Estimates, from a fitted model

# ML-estimated lattice constant c [Å]; ML-estimated formation enthalpy [eV/atom]; ML-estimated volume per atom [Å³]; ML-estimated bulk modulus B [GPa]; ML-estimated thermal conductivity κ [W/(m K)]
P4/mmm CeAl8Si0.3As0.7Ni4: 10.7, -0.60, 15.1, 119, 19.8
I4/mmm SmMn$_{2}$Si$_{1.3}$Ge$_{0.7}$: 11.3, -0.60, 17.0, 103, 5.5
R-3 MnN$_{3}$Na$_{3}$Sr: 10.4, -0.50, 15.7, 55, 3.03
R-3c Be$_{2}$LiBO$_{3}$F$_{2}$: 19.8, -3.09, 9.5, 61, 4.81
R-3m Ce$_{0.6}$Tm$_{0.4}$: 18.0, -0.07, 33, 27.3, 7.7
hexagonal TbIn0.94Sn0.06Pt (P-62m, hexagonal): 4.07, -1.02, 21, 110, 11.6
I4/m Ca3Fe2SO9: 9.4, -2.51, 11.9, 125, 3.70
P6$_{3}$/mmc Co$_{7}$Sr$_{2}$: 11.8, 0.06, 16.2, 84, 12.1
I4$_{1}$/amd Bi$_{0.53}$Y$_{0.47}$VO$_{4}$: 7.3, -2.52, 13.8, 119, 3.00
P4/mmm Zr$_{0.208}$Ta$_{0.2616}$Al$_{0.92}$V$_{0.6104}$: 7.6, -0.36, 16.0, 140, 16.0
P4/mmm PtK$_{2}$I$_{4}$: 5.0, -1.06, 42, 11.0, 0.72
P4/mbm Sn$_{4}$In$_{2}$Te$_{2}$Se$_{5}$: 14.4, -0.44, 28, 37.6, 0.58
P63/mmc Mn2.97Fe0.3Ge0.8Si0.2: 5.6, -0.16, 13.0, 107, 5.8
tetragonal PtSm2ZnO5 (P4/mbm, tetragonal): 6.1, -2.63, 12.8, 172, 2.32
P63/mmc PrVSi3: 6.3, -0.63, 17.2, 119, 4.55
I4/mcm NaSr2LaZr4O12: 13.4, -3.59, 13.7, 150, 1.93